Neural-network predictions for possibly hypothetical materials (not first-principles results).

| Formula | Symmetry | Functional | Result |
|---|---|---|---|
| YIn4GaNiRh4 | I-4m2 | ML-r2SCAN | C66 39 GPa |
| Ti3O8S | P-1, #2 | ML-r2SCAN | C66 45 GPa |
| La4Si7P6 | Im-3m, #229 | ML-r2SCAN | small-sphere absorption in water over the 400–700 nm range 11 μm²/μm³ |
| Fr4CsBr5 | I4/m | ML-r²SCAN with spin–orbit coupling | spin-splitting coefficient α for conduction electrons 0.000 eV Å |
| TiCa2S4 | Cmmm, #65 | ML-r2SCAN | c-axis electron effective mass 0.5 m₀ |
| GaPtV2 | Immm, #71 | ML-r2SCAN | optical reflectivity R at 550 nm 53 % |
| Zn2IrHf | Pmmn, #59 | ML-r2SCAN | interband part of Im ε(ω) at a photon energy of 1 eV 15 |
| PbGe3Se4 | Pmc21, #26 | ML-r²SCAN+rVV10 shifted to the HSE06 gap | optical absorption edge at 1 μm⁻¹ (direct transitions only) 1.6 eV |
| Cr3V3LiGe5 | I4/mcm, #140 | ML-r2SCAN | unsigned degree of spin polarisation at EF 1 % |
| PdCo2Si | Pmmn, #59 | ML-r2SCAN | L* 81 |
| Sn2Ir4Sr | P42/mnm, #136 | ML-r2SCAN | L* 79 |
| K6LaScBi4Se6S6 | P-1 | ML-r²SCAN+rVV10 | estimated minimum vertical band gap in the presence of SOC 1.5 eV |